Surrogate-model predictions

| Formula | Theory | Remark | Work of separation [J/m²] |
|---|---|---|---|
| orthorhombic Ru5Si3(010)/cubic Si(110) stack | estimated r2SCAN+rVV10 | this method failed a lab check: work of separation | 3.92 |
| hexagonal NbN(10-12)/orthorhombic Ag3Sn(001) stack | estimated r2SCAN+rVV10 | - | 2.7 |
| orthorhombic MgB4(101)/TiO2(100) (P4_2/mnm) stack | estimated r2SCAN+rVV10 | - | 1.77 |
| Ccce AuSn4(001) on Pnma BaH2(001) | estimated r2SCAN+rVV10 | this method failed a lab check: work of separation | 0.81 |
| Fd-3m LaRu2(100) on Fm-3m Yb(100) | estimated r2SCAN+rVV10 | - | 2.4 |
| cubic BaSe(100)/monoclinic Ag2SiS3(001) stack | estimated r2SCAN+rVV10 | - | 0.75 |
| tetragonal HfO2(001)/wurtzite CuI(11-20) stack | estimated r2SCAN+rVV10 | - | 0.38 |
| Cmcm CrB(010) on Fm-3m GeTe(100) | estimated r2SCAN+rVV10 | this method failed a lab check: work of separation | 2.89 |
| film of Cu(001) on orthorhombic perovskite-structured LaInO3(001) | estimated r2SCAN+rVV10 | this method failed a lab check: a work of adhesion's change between two substrates | 1.52 |
| Cmcm ZrSi2(001) on P6/mmm HfB2(10-11) | estimated r2SCAN+rVV10 | - | 3.12 |
| cubic PtSn2(110)/cubic GaAs(110) stack | estimated r2SCAN+rVV10 | this method failed a lab check: work of separation | 0.8 |
| Fm-3m Cu(111) on Cmcm ZrSi2(010) | estimated r2SCAN+rVV10 | - | 3.43 |
| pyrite-type CuS2(110)/tetragonal Ba2Nb5O9(001) stack | estimated r2SCAN+rVV10 | - | 1.6 |
| tetragonal BaWO4(001)/orthorhombic Sr3Sn2O7(100) stack | estimated r2SCAN+rVV10 | - | 0.93 |
| cubic CdTe(110)/rhombohedral NaInS2(10-14) stack | estimated r2SCAN+rVV10 | - | 0.27 |
| trigonal MgBe2N2(10-11)/scheelite CaWO4(001) stack | estimated r2SCAN+rVV10 | - | 0.62 |